Surrogate-model predictions

ML-estimated HSE06 predicts that an Al–Ni defect pair (Al_{Si}–Ni_{i}) in 4H-SiC (space group P6_3mc) has a binding energy of the complex for Al_{Si}′ + Ni_{i}•• -> (Al_{Si}–Ni_{i})• (positive means attraction) of 1.36 eV.